# Properties predicted by machine learning for real and hypothetical materials (not simulated directly)

According to an ML model of the study of a defect (r²SCAN, against HSE06's band edges, with one trapped carrier's self-interaction removed), the Na_i defect in tetragonal ZrSiO4 (zirconium silicate) (I4_1/amd) (remark: further charges may be stable) has a defect formation enthalpy at mid-gap EF under the growth conditions most favourable to the defect of 1.71 eV. At the ML-r²SCAN level, orthorhombic Li6MgGa2SiP18 (Pmn2_1) shows a static dielectric constant κ of 11.2. According to ML-r²SCAN+rVV10, (SiO2)0.5(BaO)0.35(ZrO2)0.15 glass (remark: a learned potential made the glass) has a modulus of elasticity in tension of 60 GPa. At the ML-r²SCAN level, monoclinic PbLi2F6 (C2/m) (temperature: 300 K) shows an isotopically pure lattice thermal conductivity of 2.08 W/(m K). At the ML-r²SCAN+rVV10 with HSE06 band edges level, a CsBr(100)/hexagonal MoTe2(0001) heterostructure shows a ΔEv (CsBr relative to MoTe2) of -1.53 eV. According to ML-r²SCAN, (Al2O3)0.282(La2O3)0.244(SiO2)0.473 glass (remark: a learned potential made the glass) has a formation energy E_f of -3.30 eV per atom. At the ML-r²SCAN+rVV10 level, the orthorhombic YCo2RuB2(1 0 0) surface (Cmmm) shows a surface energy per unit area of 2.71 J/m². According to ML-r²SCAN+rVV10, monoclinic Rb3KLi2Bi2 (P2/c) has an electron effective mass of 0.150 mₑ.